compound, space group, case, theory, formation energy [eV]
Cu3GaTe4, "Pmn21, #31", "neutral Te vacancy, Te-rich", ML-r2SCAN+rVV10, 1.7